Rough figures, taken from calculations and perturbed at random.

The approximate hybrid DFT (HSE06) prediction for the binding energy of the complex (positive means attraction) for neutral pair from neutral constituents of the La_Al–Ti_Al pair in sapphire (alumina) is 0.48 eV.
Question: For the Ge_C–V_C pair in diamond (carbon), what is the binding energy of the complex (positive means attraction) for neutral pair from neutral constituents in approximate hybrid DFT (HSE06)? Answer: 5.79 eV.
For the Mo (110)/YF3 (010) interface, the ΦBn at the approximate r2SCAN+rVV10 with HSE06 band edges level of theory is about 3.9 eV.
In approximate DFT (r2SCAN), the energy change on moving the impurity from the main interface site to the N site in the bulk of AlN associated with substitutional Bi on the N site at the AlN/GaN(0001) interface (2.85×10¹⁴ cm⁻²) is about 2.08 eV.
As for the C_Ga–In_Ga pair in wurtzite gallium nitride, the binding energy of the complex (positive means attraction) for neutral pair from neutral constituents with approximate hybrid DFT (HSE06) comes out at about 0.14 eV.
Evaluating the binding energy of the complex (positive means attraction) for neutral pair from neutral constituents for the C_Al–O_i pair in α-alumina with approximate hybrid DFT (HSE06) gives about 2.4 eV.
Question: For the In0.8125Ga0.1875P/In0.8125Ga0.1875As0.625P0.375 heterojunction on a (001) InP substrate, what is the barrier height for electrons going from the first layer to the second layer in approximate HSE06 + SOC? Answer: -0.32 eV.
Turning to F on O's site next to a vacancy of La in rhombohedral LaAlO3 (R-3c), the approximate hybrid DFT (HSE06) (0/1−) defect level above the top of the valence band amounts to about 0.34 eV.
Applied to Ru diffusing interstitially in orthorhombic yttrium fluoride (singly positive, unpaired electrons: 1), approximate DFT (r2SCAN) gives the Em (3D, upper bound) as 2.25 eV.
Property: lowest energy found relative to the nearest-neighbour configuration for defects 3.89 Å apart in charge state 0; system: the N_O–O_N pair in sinoite (disilicon dinitride oxide); approximate DFT (r2SCAN) value: 0.27 eV.
For crystalline Au on amorphous Al2O3 (remark: a learned potential made the glass), the approximate DFT (r2SCAN) unrelaxed W_sep is 0.2 J/m².
In this work, the barrier height for electrons going from the bottom layer to the top layer for monolayer LaOI stacked on monolayer WTeS at the approximate r2SCAN+rVV10 with HSE06 band edges level is 1.9 eV.
Density functional theory with approximate DFT (r2SCAN) puts the interfacial segregation energy relative to bulk Si0.75Ge0.25 for an interfacial Zn_Ge or Zn_Si defect in the Si0.75Ge0.25/Si(110) heterostructure (0.6×10¹⁴ cm⁻²) (remark: the alloy is an ordered stand-in) at about 0.03 eV.
Approximate hybrid DFT (HSE06) puts the metastable (1−/2−) defect level below the bottom of the conduction band for the Li_Ga–N_O pair in monoclinic gallium oxide at about 1.9 eV.
Evaluating the binding energy of the complex (positive means attraction) for Ga_Al^0 + V_Al^3- ⇌ (Ga_Al-V_Al)^3- for the Ga_Al–V_Al pair in wurtzite aluminum nitride (remark: Ga_Al–v_Al can rearrange into a lower defect; v_Al can rearrange into a lower defect) with approximate PBE0 gives about -0.17 eV.
The approximate DFT (r2SCAN) functional places the highest transition state energy for dopant hopping for vanadium migration by the vacancy mechanism in TaN (P-6m2, WC-type, on Ta's site, paired with a vacancy of Ta) at about 2.88 eV.
Note that the approximate DFT (r2SCAN) segregation energy from bulk Si for Li as an interstitial at the interface of Si0.75Ge0.25 on Si(110) (1.19×10¹⁴ per cm²) (remark: the alloy is an ordered stand-in) is -0.06 eV.
Method: approximate hybrid DFT (HSE06); property: interfacial segregation energy relative to bulk GaAs; structure: P in place of As at the interface of Al0.5Ga0.5As on GaAs(001) (1.56×10¹⁴ per cm²); value: -0.1 eV.
